Surrogate-model predictions for possibly hypothetical materials (not calculations).

When a cubic YB12(100)/tetragonal AgGaSe2(101) stack is calculated with ML-r2SCAN+rVV10 with HSE06 band edges (remark: this method failed a lab check), the electron barrier height is 0.3 eV. We ran ML-r2SCAN+rVV10 on H25C21S4N3 (Cm, #8) and found that its hole eff. mass is 10 m₀.